Q: What does ML-HSE06 with spin–orbit coupling give for the interface of In0.625Ga0.375As0.6875P0.3125 with In0.125Al0.3125Ga0.5625As, (001) orientation, at the in-plane lattice constant of GaAs (remark: this method failed a lab check)?
A: The conduction-band offset (In0.125Al0.3125Ga0.5625As minus In0.625Ga0.375As0.6875P0.3125) is 0.5 eV.

Task: estimate the ML-HSE06 result for Hg2ScS4 (P21/m).
Answer: predicted band gap E_g 0.0 eV

Task: estimate the ML-r²SCAN+rVV10 result for bilayer NiBiSe (remark: this method failed a lab check).
Answer: interfacial work of separation 0.48 J m-2

Q: What does ML-r2SCAN give for Hf3InB4 (P-6m2)?
A: The B_0 is 179 GPa.

Task: estimate the ML-r2SCAN result for the (201) facet of ZrCrGe2 (Pbam).
Answer: WF 4.2 eV

Q: What does ML-HSE06 give for a-Si32.1Mg5.7O47.3N14.9 (remark: a learned potential made the glass)?
A: The predicted electronic gap counting tail states is 4.7 eV.

Task: estimate the ML-r²SCAN+rVV10 result for amorphous Ge52Sb25Sc23 (remark: a learned potential made the glass).
Answer: formation energy -0.2 eV/atom

Q: What does ML-r2SCAN give for a-Si29.9Y8.4O40.1N21.6 (remark: a learned potential made the glass)?
A: The predicted electronic gap counting tail states is 3.6 eV.

Task: estimate the ML-r2SCAN result for HfSiB10N6O10 (P-1).
Answer: E_f -2.2 eV/atom

Q: What does ML-r2SCAN give for MgIrZn2 (I4/mmm)?
A: The average linear thermal expansion coefficient at room temperature is 14 ppm/K.

Q: What does ML-r²SCAN+U give for AcBeReO6 (P312)?
A: The E_f is -2.6 eV/atom.

Q: What does ML-r2SCAN give for La7Ti2Cu17SiSn14 (P3m1)?
A: The B_0 is 89 GPa.

Task: estimate the ML-r²SCAN+rVV10 result for amorphous In-doped SiO2 (11 cation % In) (remark: a learned potential made the glass).
Answer: mass density (ρ) 2.6 g/cm^3

Task: estimate the ML-r²SCAN on a learned potential's paths result for Ta vacancy (Vac_Ta) diffusion in Ta5Co (I-4m2) (path: the easiest).
Answer: diffusion barrier 0.8 eV

Task: estimate the ML-r²SCAN+rVV10 with HSE06 band edges result for I4/mmm Ba4As2O(001) on C2/m BiSe2(100).
Answer: valence-band offset (Ba4As2O minus BiSe2) 0.5 eV

Task: estimate the ML-r2SCAN result for CaAlH5 (P3).
Answer: hole effective mass 0.9 m_0